Machine-learning estimates, not calculations

Task: estimate the ML-estimated r2SCAN+rVV10 result for ScAl3(111) (Pm-3m) on top of V2GaC(0001) (P6_3/mmc).
Answer: separation work 4.5 J/m²

Q: What does ML-estimated r2SCAN+rVV10 give for P-31c Ti6O(0001) on Fm-3m Rh2P(111)?
A: The separation work is 4.4 J/m².

Task: estimate the ML-estimated r2SCAN+rVV10 result for Mo(111) (Im-3m) on top of Gd3BiO3(20-1) (C2/m) (remark: this method failed a lab check: work of separation).
Answer: separation work 2.9 J/m²

Q: What does ML-estimated r2SCAN+rVV10 give for La10Si8O3(10-10) (P6/mmm) on top of Re(10-10) (P6_3/mmc)?
A: The separation work is 3.5 J/m².

Task: estimate the ML-estimated r2SCAN+rVV10 result for Cu2GeTe3(121) (Imm2) on top of Rb2S(111) (Fm-3m) (remark: this method failed a lab check: work of separation).
Answer: separation work 0.5 J/m²

Task: estimate the ML-estimated r2SCAN+rVV10 result for Nb2C(011) (Pnma) on top of MoN(10-10) (P6_3mc).
Answer: separation work 3.4 J/m²

Q: What does ML-estimated r2SCAN+rVV10 give for Ti3SiC2(0001) (P6_3/mmc) on top of SnTe(100) (Fm-3m) (remark: this method failed a lab check: work of separation)?
A: The separation work is 3 J/m².

Q: What does ML-estimated r2SCAN+rVV10 give for NiTe2(0001) (P-3m1) on top of Rh2P(111) (Fm-3m)?
A: The separation work is 1.8 J/m².